crystal	symmetry	functional	result
ZnTe/MgSe0.75Te0.25 on ZnTe(001)	-	ML-HSE06 with spin–orbit coupling	estimated bandgap of MgSe<sub>0.75</sub>Te<sub>0.25</sub> 3.0 eV
As<sub>3</sub>Ca<sub>3</sub>Pt<sub>2</sub>	Cmcm	ML-r2SCAN	imaginary part of the interband dielectric function at 0.5 eV 14